Rough figures, taken from calculations and perturbed at random

formula, symmetry, system, method, result
α-Al2O3, -, complex of gallium at an aluminum site and a La_Al substitution, approximate HSE06, binding energy (Fermi level at mid-gap) -0.13 eV
m-HfO2, -, Lu on Hf's site next to Sc on Hf's site, approximate HSE06, association energy for Lu_Hf(-1) + Sc_Hf(-1) → Lu_Hf–Sc_Hf(-2) -0.45 eV
4H-SiC, P63mc, Ga_Si-P_C pair, approximate HSE06, "binding energy, neutral complex from neutral partners 3.67 eV"
hexagonal GaN, -, substitutional As on the N sublattice beside As on the N site, approximate HSE06, binding energy (Fermi level at mid-gap) 0.31 eV
silicon, -, complex of substitutional In on the Si site and In occupying one Si site at nearest-neighbour separation, approximate HSE06, binding energy (positive if they attract) (In_Si(0) + In_Si(0) → In_Si–In_Si(0)) 0.97 eV